# Properties predicted by machine learning

When In(101)/scheelite-structured PbWO4(001) is calculated with ML-r²SCAN+rVV10 with HSE06 band edges, the Schottky barrier height for electrons is 0.95 eV.